| Crystal | Space group | Case | Theory | Remark | Result |
|---|---|---|---|---|---|
| MgNiS2 | R-3m | interstitial Ni, in the growth that favours it most | ML-r2SCAN with HSE06 band edges | further charges may be stable | formation energy for EF in the middle of the band gap 1.8 eV |
| gamma-NaAlO2 | - | - | ML-r2SCAN | - | shear elastic modulus 42 GPa |
| interface of SrHfxSn1−xO3 (x = 0.5) with PbZrxSn1−xO3 (x = 0.75) grown on Ba0.5Sr0.5ZrO3(001) | - | - | an ML model of a dielectric-dependent hybrid+SOC | this method failed a lab check | valence band step from PbZr0.75Sn0.25O3 to SrHf0.5Sn0.5O3 -1.2 eV |
| bilayer NbNiTe5 | - | - | ML-r2SCAN+rVV10 | this method failed a lab check | separation energy per unit area 0.35 J/m² |